Machine-learning estimates, not calculations

Crystal, Symmetry, Case, Functional, Remark, Result
monoclinic HfO2, P21/c, I on O's site next to Sr on Hf's site, estimated HSE06 hybrid DFT, shallow levels aren't counted, (−1/−3) CTL below the CBM 0.3 eV
alpha-SnO, -, Li at an interstitial site next to a P dopant on a Sn site, ML-estimated HSE06 hybrid DFT, shallow levels aren't counted, (+2/0) CTL below the CBM 0.38 eV
rhombohedral perovskite LaAlO3, -, Mg dopant on a La site next to an As dopant on an Al site, surrogate HSE06 hybrid DFT, shallow levels aren't counted, (+2/+1) CTL below the CBM 5.2 eV
anatase (TiO2), -, Hf dopant on a Ti site next to a Ba dopant on a Ti site, ML-predicted HSE06 hybrid DFT, shallow levels aren't counted, (+1/0) CTL below the CBM 2.72 eV